However they are worded, all statements below give machine-learned estimates of the named method's results, not calculations or measurements. Some random noise has been added.

The binding energy (positive if they attract) (between neutral defects) obtained with estimated DFT-HSE06 for V_Te-C_Cd in CdTe (cadmium telluride) is 1.2 eV.
The estimated DFT-HSE06 value of the neutral-state binding energy for a vacancy on the S sublattice in monolayer MoS2 after capturing an added chlorine atom on top of the layer is 3.8 eV.
The predicted binding energy for neutral pair from neutral constituents (positive if bound) for the hydrogen-antimony pair (H_N–Sb_Si) in β-Si3N4, using estimated DFT-HSE06, is 4.8 eV.
For the binding energy of the complex (positive = bound) for neutral pair from neutral constituents of the iron-scandium pair (Fe$_{\mathrm{In}}$–Sc$_{\mathrm{i}}$) in CuAu-I ordered In$_{0.5}$Ga$_{0.5}$As (an ordered alloy), estimated DFT-HSE06 yields about 1.47 eV.
For Mo at an interstitial site complexed with substitutional Se on the O site in antiferrodistortive SrTiO3, we find the estimated DFT-HSE06 binding energy (positive if they attract) (between neutral defects) to be 0.60 eV.
If estimated DFT-HSE06 is used for Al on Hf's site next to interstitial Sc in monoclinic HfO2 (P21/c), the resulting pairing energy (neutral pair from neutral constituents, positive if bound) is 6.1 eV.
